Machine-learning estimates, not calculations

With ML-estimated r2SCAN+rVV10, we obtain for rhombohedral TlBiS2(10-14)/orthorhombic MoO3(100) an interface separation energy of 0.39 J/m^2.

With ML-estimated r2SCAN+rVV10, we obtain for monoclinic TiS3(001)/cubic TiNiSn(110) an interface separation energy of 1.59 J/m^2.

With ML-estimated r2SCAN+rVV10, we obtain for hexagonal Ti3Al(0001)/hexagonal ScB2(0001) an interface separation energy of 6.42 J/m^2.

Calculations on Fd-3m Gd2Ti2O7(110) on F-43m InP(110) with ML-estimated r2SCAN+rVV10 yield an interface separation energy of 0.65 J/m^2.